# Output of a DFT surrogate for real and hypothetical materials (not calculations)

Crystal & Space group & Functional & Maximum ρλ over the transport axes [×10⁻¹⁶ Ω m²] \\
\hline
Hf4TiC2N & P-6m2, hexagonal & ML-r²SCAN & 33 \\